Estimates, from a fitted model

# ML-estimated Debye temperature θ_D [kelvins]; ML-estimated highest phonon frequency ω_max [wavenumbers]
SrH₆C₆As₄: 200 2854
NdNiAu₂: 190 187
Fe₂.₆₈₆₄Yb₀.₂₃₃₆Ge₁.₀₂Te₂: 230 312
Ti₄K₃: 190 286
KBeAs: 350 613
MgZn4Se5: 270 307
Nb2GeFe3 [P63/mmc]: 440 337
NbMo₂: 370 313
Er₀.₅Cu₀.₅MnGe: 350 273
ZrMoSi: 450 405
SrSnSe₄Cu₂ [Ama2, No. 40]: 220 244
SmSiPt2: 260 344
CaIn2Ga2Rh2: 270 251
Pt₀.₇₉Ir₀.₂₁: 250 183
DyAgCu₄: 270 273
ZrRhGe: 360 278
chromium diarsenide: 430 319
F₂: 160 1108
YCuGe₂: 340 242
Ru₀.₉₃Ti₀.₀₇ [P6₃/mmc, No. 194]: 510 276
Mn₀.₈₅Ga₀.₁₅IrAs: 280 299
Ba₀.₈₉Ir₄P₁₁.₄As₀.₆: 400 500
Rb₃InAsP: 160 275
Pd₀.₀₅Pt₀.₉₅: 240 200
Ca₂LaSb₂: 230 194
Pr₂Al₃Si₂: 410 385
TiGe: 470 335
MnAg₂SnSe₄: 170 246
PrH₅Ge₄SN₂O₇: 360 2179
GdSiPd: 270 313
CaMn₂: 330 250
Si6Tc: 630 471